Estimated by a model fitted to DFT

Calculations on Ni$_3$S$_2$(10-11) [R32] on a CaAl$_4$O$_7$(100) [C2/c] substrate with estimated r²SCAN+rVV10 (remark: this method failed a lab check: work of separation) yield a work of separation of 0.49 J/m². With estimated r²SCAN+rVV10, we obtain for CuSe$_2$(010) [Pnnm] on a ScSe(100) [Fm-3m] substrate a work of separation of 1.76 J/m². With estimated r²SCAN+rVV10, we obtain for HfSiS(001) [P4/nmm] on a Pt$_2$Ge$_3$(201) [Pnma] substrate a work of separation of 0.61 J/m². With estimated r²SCAN+rVV10, we obtain for Sr$_3$SiO(100) [Pnma] on a KH(110) [Fm-3m] substrate a work of separation of 0.55 J/m². Calculations on Pt(111) [Fm-3m] on a Co$_2$Si(100) [Pnma] substrate with estimated r²SCAN+rVV10 yield a work of separation of 4.32 J/m². With estimated r²SCAN+rVV10, we obtain for PdS(110) [P4$_2$/m] on an Ar(100) [Fm-3m] substrate a work of separation of 0.14 J/m². Calculations on Ca$_2$Sn(100) [Pnma] on a TaBO$_4$(110) [I4$_1$/amd] substrate with estimated r²SCAN+rVV10 yield a work of separation of 1.12 J/m². Calculations on Ni$_5$Ge$_3$(110) [C2] on a ScS(100) [Fm-3m] substrate with estimated r²SCAN+rVV10 yield a work of separation of 1.85 J/m². With estimated r²SCAN+rVV10, we obtain for Cu$_2$O(111) covered by Nb(110) (remark: this method failed a lab check: a work of adhesion's change between two substrates) a work of separation of 3.17 J/m². Calculations on LaScO$_3$(001) covered by Ca(111) with estimated r²SCAN+rVV10 (remark: this method failed a lab check: a work of adhesion's change between two substrates) yield a work of separation of 1.16 J/m². Calculations on ScAl$_3$C$_3$(0001) [P6$_3$/mmc] on a CeO$_2$(111) [Fm-3m] substrate with estimated r²SCAN+rVV10 yield a work of separation of 1.98 J/m². Calculations on P63/mmc Mo2GaC(10-12) on Pnma NiSi(001) with estimated r²SCAN+rVV10 yield a work of separation of 3.02 J/m². Calculations on CaAg(010) [Cmcm] on a TaNi$_3$(010) [Pmmn] substrate with estimated r²SCAN+rVV10 yield a work of separation of 2.71 J/m². Calculations on In(110) [I4/mmm] on a LaSb(100) [Fm-3m] substrate with estimated r²SCAN+rVV10 yield a work of separation of 0.89 J/m². Calculations on P4/mmm MnIr(112) on Cmcm VB(111) with estimated r²SCAN+rVV10 yield a work of separation of 4.52 J/m². With estimated r²SCAN+rVV10, we obtain for Cr$_3$Si(100) [Pm-3n] on a CoSi$_2$(110) [Fm-3m] substrate a work of separation of 3.91 J/m². With estimated r²SCAN+rVV10, we obtain for ZnAs(001) [Pbca] on a GeTe(100) [Fm-3m] substrate a work of separation of 0.63 J/m². With estimated r²SCAN+rVV10, we obtain for Pm-3m MgAg(110) on Cmc21 Si2N2O(100) (remark: this method failed a lab check: work of separation) a work of separation of 2.73 J/m². Calculations on Sr$_3$Sn$_2$O$_7$(100) [Cmcm] on a Sr$_2$Ta$_2$O$_7$(010) [Cmcm] substrate with estimated r²SCAN+rVV10 yield a work of separation of 0.77 J/m². Calculations on PbSe(110) [Fm-3m] on a HfSiO$_4$(100) [I4$_1$/amd] substrate with estimated r²SCAN+rVV10 yield a work of separation of 0.89 J/m². Calculations on VTc(110) [Pm-3m] on a BaMg$_2$P$_2$(10-11) [P-3m1] substrate with estimated r²SCAN+rVV10 (remark: this method failed a lab check: work of separation) yield a work of separation of 1.7 J/m². Calculations on TaN(100) [Fm-3m] on a ScGe(001) [Cmcm] substrate with estimated r²SCAN+rVV10 yield a work of separation of 1.89 J/m². With estimated r²SCAN+rVV10, we obtain for Pnma ZrGe(001) on P-6m2 WC(10-10) a work of separation of 2.84 J/m². With estimated r²SCAN+rVV10, we obtain for ThTe(100) [Pm-3m] on a SnO$_2$(100) [P4$_2$/mnm] substrate (remark: this method failed a lab check: work of separation) a work of separation of 5.71 J/m². With estimated r²SCAN+rVV10, we obtain for YB$_2$(10-11) [P6/mmm] on a VIr$_3$(110) [Pm-3m] substrate a work of separation of 4.21 J/m². Calculations on ZrB$_{12}$(100) [Fm-3m] on a V$_3$Si(100) [Pm-3n] substrate with estimated r²SCAN+rVV10 yield a work of separation of 4.42 J/m². With estimated r²SCAN+rVV10, we obtain for R-3m RbSmS2(10-11) on R-3m AgScO2(01-12) a work of separation of 0.63 J/m². With estimated r²SCAN+rVV10, we obtain for WSe$_2$(0001) [P6$_3$/mmc] on a Bi$_2$Te$_2$Se(0001) [R-3m] substrate a work of separation of 0.27 J/m². With estimated r²SCAN+rVV10, we obtain for IrO$_2$(100) [P4$_2$/mnm] on a TiO$_2$(110) [P4$_2$/mnm] substrate (remark: this method failed a lab check: work of separation) a work of separation of 0.67 J/m². Calculations on P213 CoSi(110) on R-3m PtCoO2(01-12) with estimated r²SCAN+rVV10 yield a work of separation of 2.48 J/m². Calculations on I-42d CuBS2(101) on P42/mnm MgSb2O6(001) with estimated r²SCAN+rVV10 yield a work of separation of 1.18 J/m². Calculations on LaSe(100) [Fm-3m] on a HgI$_2$(001) [P4$_2$/nmc] substrate with estimated r²SCAN+rVV10 (remark: this method failed a lab check: work of separation) yield a work of separation of 0.8 J/m².